Estimates, from a fitted model

Columns: ML-estimated enthalpy of formation ΔH_f [eV/atom]; ML-estimated room-temperature thermal conductivity [W/(m K)]; ML-estimated Debye characteristic temperature [kelvin]
Mn2.94Ni0.06N1.95: -0.41 14 500
Yb3NiGe3: -0.78 3.3 250
Ga₃Mn₅: -0.19 9 400
Hf₀.₅₇Ce₀.₄₃O₂: -3.8 5.2 430
Pr₃As₅O₁₂: -2.4 2.2 330
ordered Mg₀.₂₅Zn₀.₇₅F₂: -3.0 5.1 450
GdLuI₆: -1.6 0.74 120
TlPrF₄: -3.5 1.2 230
P2O2: -1.6 7.7 300
Mo₀.₇₄Pt₁.₂₆: -0.30 39 370
ErRu₁₀.₄₄Ga₁.₅₆: -0.10 16 350
Zn2O3: -1.3 6.6 450
Hf0.39Ti0.61: -0.02 19 280
Sm₂HBrO₆: -2.1 1.2 330
HClO₄: -0.26 2.0 240
LaVTeO6: -2.5 1.9 330